Approximate values from a learned model for known or invented materials

When the Mg₄Te₃S (102) surface (I4̄2m) is calculated with ML-r²SCAN+rVV10, the surface energy σ is 0.51 J/m^2.

When the (0001) surface of CoMoN2 (P63/mmc) is calculated with ML-DFT-r2SCAN, the surface energy σ is 2.29 J/m^2.

We ran ML-DFT-r2SCAN on the K₇Hf₄Zn₁₅CuAs₁₄Rh₂₈ (101) surface (P4/mmm) and found that its surface energy σ is 1.12 J/m^2.

When the (101̄1) surface of tin hafnium antimonide (SnHfSb₂) (P6₃/mmc) is calculated with ML-DFT-r2SCAN, the surface energy σ is 0.57 J/m^2.

We ran ML-DFT-r2SCAN on the Co₃SiSe₄ (211) surface (I4̄2m) and found that its surface energy σ is 0.53 J/m^2.

We ran ML-DFT-r2SCAN on the intermetallic LuCu₂ (103) surface (I4/mmm) and found that its surface energy σ is 1.37 J/m^2.

When the (0001) surface of calcium cobalt germanide (Ca₂Co₃Ge) (R3̄m) is calculated with ML-DFT-r2SCAN, the surface energy σ is 0.99 J/m^2.

When the (100) surface of magnesium cobalt manganese oxide (MgCo₂Mn₂O₈) (Imm2) is calculated with ML-DFT-r2SCAN, the surface energy σ is 1.23 J/m^2.

We ran ML-DFT-r2SCAN on the (11-20) surface of CuZr4S8 (P3m1) and found that its surface energy σ is 0.65 J/m^2.

When the (112̄0) surface of zirconium tin selenide (ZrSnSe₃) (R3̄) is calculated with ML-r²SCAN+rVV10, the surface energy σ is 0.42 J/m^2.

When the (112̄0) surface of magnesium manganese aluminum oxide (MgMnAl₂O₆) (R3) is calculated with ML-r²SCAN+U, the surface energy σ is 1.92 J/m^2.

We ran ML-r²SCAN+rVV10 on the (100) surface of magnesium tantalum carbide (MgTa₃C) (Pm3̄m) and found that its surface energy σ is 2.23 J/m^2.

When the (331) surface of titanium bismuth rhodium oxide (Ti₃Bi₂RhO) (Fd3̄m) is calculated with ML-DFT-PBEsol, the surface energy σ is 0.90 J/m^2.

When the (100) surface of PrZn6 (P4/mmm) is calculated with ML-DFT-r2SCAN, the surface energy σ is 1.22 J/m^2.

We ran ML-DFT-r2SCAN on the (100) surface of iron palladium nitride (Fe₂Pd₂N) (P4/mmm) and found that its surface energy σ is 1.64 J/m^2.

We ran ML-DFT-r2SCAN on the intermetallic La₈Al₂₄Rh₇ (102) surface (Pmm2) and found that its surface energy σ is 1.39 J/m^2.

We ran ML-r²SCAN+rVV10 on the YCu₂Sb₂O₄Se₂ (001) surface (I4/mmm) and found that its surface energy σ is 0.47 J/m^2.

When the (331) surface of K2LaNpO6 (Fm-3m) is calculated with ML-DFT-r2SCAN, the surface energy σ is 0.76 J/m^2.

When the (001) surface of zirconium niobium arsenide (Zr₃NbAs₈) (Pm) is calculated with ML-DFT-r2SCAN, the surface energy σ is 1.00 J/m^2.

When the (101) surface of rubidium indium telluride (RbInTe₂) (I4̄2d) is calculated with ML-DFT-r2SCAN, the surface energy σ is 0.24 J/m^2.

When the (111) surface of zirconium tin oxide (Zr₃SnO₈) (P2) is calculated with ML-r²SCAN+rVV10, the surface energy σ is 1.57 J/m^2.

We ran ML-r²SCAN+rVV10 on the RuSeS (0001) surface (P6̄) and found that its surface energy σ is 1.54 J/m^2.

When the intermetallic Ca₄Lu₂Be₃Al₉ (100) surface (C2) is calculated with ML-DFT-r2SCAN, the surface energy σ is 1.05 J/m^2.

We ran ML-DFT-r2SCAN on the (110) surface of CuO (I4/mcm) and found that its surface energy σ is 1.13 J/m^2.